# Properties predicted by machine learning for real and hypothetical materials (not calculations)

Zinc diffusion via vacancies in As1 Na1 Zn1 (Pnma, No. 62) (ion charge: 1, path: the easiest) was studied in ML-HSE06 on a learned potential's paths, where its migration energy equals 1.03 eV. Within ML-HSE06 on a learned potential's paths, silver diffusion via vacancies in Ag1 La1 O2 (R-3m, No. 166) (ion charge: 1, path: the easiest) is found to have a migration energy of 0.98 eV. Tellurium diffusion via vacancies in Ni1 Te4 Ti1 (P3m1, No. 156) (path: the easiest) was studied in ML-r²SCAN+rVV10 on a learned potential's paths, where its migration energy equals 0.92 eV. Magnesium diffusion via vacancies in Al6 Mg2 O11 (Pnnm, No. 58) (ion charge: 2, path: the easiest) was studied in ML-r²SCAN on a learned potential's paths, where its migration energy equals 1.25 eV. Within ML-HSE06 on a learned potential's paths, strontium diffusion via vacancies in O12 Sc2 Se4 Sr1 (P-1, No. 2) (ion charge: 2, path: the easiest) is found to have a migration energy of 1.12 eV. Gadolinium diffusion via vacancies in Gd2Ti2O7 (gadolinium titanate) (Fd-3m, No. 227) (ion charge: 3, path: the easiest) was studied in ML-r²SCAN+U on a learned potential's paths, where its migration energy equals 2.57 eV. Within ML-HSE06 on a learned potential's paths, strontium diffusing interstitially in SrMoO4 (strontium molybdate) (I4_1/a, No. 88) (ion charge: 2, path: the easiest) is found to have a migration energy of 0.37 eV. Sulfur diffusion via vacancies in Ba9 Be4 Ra3 S16 (I-42m, No. 121) (ion charge: -2, path: the easiest) was studied in ML-r²SCAN on a learned potential's paths, where its migration energy equals 1.15 eV. Within ML-r²SCAN on a learned potential's paths, rhodium diffusion via vacancies in Mo1 Rh7 (P-6m2, No. 187) (path: the easiest) is found to have a migration energy of 1.73 eV. Within ML-r²SCAN on a learned potential's paths, P migration by the vacancy mechanism in NdTa3P4 (I4/mmm) (path: the easiest) is found to have a migration energy of 1.55 eV. Within ML-HSE06 on a learned potential's paths, tungsten diffusion via vacancies in Ge3 N6 W1 (P2_1/m, No. 11) (ion charge: 2, path: the easiest) is found to have a migration energy of 2.43 eV. Selenium diffusion via vacancies in Cd9 Hg4 S4 Se9 (P-1, No. 2) (ion charge: 2, path: the easiest) was studied in ML-HSE06 on a learned potential's paths, where its migration energy equals 0.98 eV.